A fitted model's guesses for real and hypothetical materials (not simulated directly).

compound; functional; remark; Vth change [V]
amorphous SiO2/HfO2 with an oxide layer of 75% Mo and 25% Ag; ML-r2SCAN meta-GGA; "a learned potential made the glass; this method failed a lab check; the HfO2 is largely crystalline"; -0.510
amorphous SiO2/HfO2 with an oxide layer of 75% V and 25% Ag; ML-r2SCAN meta-GGA; "a learned potential made the glass; this method failed a lab check; the HfO2 is largely crystalline"; -0.425
amorphous SiO2/HfO2 with an oxide layer of 50% P and 50% U; ML-r2SCAN meta-GGA; "a learned potential made the glass; this method failed a lab check; the HfO2 is largely crystalline"; -0.452
amorphous SiO₂/HfO₂ with a dipole layer of Ge oxide (10.9×10¹⁴ cations/cm²); ML-r2SCAN meta-GGA; "a learned potential made the glass; this method failed a lab check; the HfO2 is largely crystalline"; -0.060
(Al,Li)Ox-inserted amorphous SiO₂/HfO₂ (inserted cations: 50% Al, 50% Li); ML-r2SCAN meta-GGA; "a learned potential made the glass; this method failed a lab check; the HfO2 is largely crystalline"; -0.511
(In,Mo)Ox-inserted amorphous SiO₂/HfO₂ (inserted cations: 75% In, 25% Mo); ML-r2SCAN meta-GGA; "a learned potential made the glass; this method failed a lab check; the HfO2 is largely crystalline"; -0.157
amorphous SiO2/HfO2 with an oxide layer of 50% In and 50% Ta; ML-r2SCAN meta-GGA; "a learned potential made the glass; this method failed a lab check; the HfO2 is largely crystalline"; -0.124
(La,Rb)Ox-inserted amorphous SiO₂/HfO₂ (inserted cations: 75% La, 25% Rb); ML-r2SCAN meta-GGA; "a learned potential made the glass; this method failed a lab check; the HfO2 is largely crystalline"; -1.021
(Mo,Pr)Ox-inserted amorphous SiO₂/HfO₂ (inserted cations: 50% Mo, 50% Pr); ML-r2SCAN meta-GGA; "a learned potential made the glass; this method failed a lab check; the HfO2 is largely crystalline"; -0.401
(Rb,Po)Ox-inserted amorphous SiO₂/HfO₂ (inserted cations: 75% Rb, 25% Po); ML-r2SCAN meta-GGA; "a learned potential made the glass; this method failed a lab check; the HfO2 is largely crystalline"; -1.803
(Ba,Tm)Ox-inserted amorphous SiO₂/HfO₂ (inserted cations: 50% Ba, 50% Tm); ML-r2SCAN meta-GGA; "a learned potential made the glass; this method failed a lab check; the HfO2 is largely crystalline"; -0.888
(Pa,Mo)Ox-inserted amorphous SiO₂/HfO₂ (inserted cations: 75% Pa, 25% Mo); ML-r2SCAN meta-GGA; "a learned potential made the glass; this method failed a lab check; the HfO2 is largely crystalline"; -0.260
(Sc,Ti)Ox-inserted amorphous SiO₂/HfO₂ (inserted cations: 75% Sc, 25% Ti); ML-r2SCAN meta-GGA; "a learned potential made the glass; this method failed a lab check; the HfO2 is largely crystalline"; -0.080
(Y,Tm)Ox-inserted amorphous SiO₂/HfO₂ (inserted cations: 75% Y, 25% Tm); ML-r2SCAN meta-GGA; "a learned potential made the glass; this method failed a lab check; the HfO2 is largely crystalline"; -0.350
amorphous SiO2/HfO2 with an oxide layer of Ag, at 10.9×10¹⁴ cations/cm²; ML-r2SCAN meta-GGA; "a learned potential made the glass; this method failed a lab check; the HfO2 is largely crystalline"; -0.945
AgO_x-inserted amorphous SiO₂/HfO₂; ML-r2SCAN meta-GGA; "a learned potential made the glass; this method failed a lab check; the HfO2 is largely crystalline"; -0.945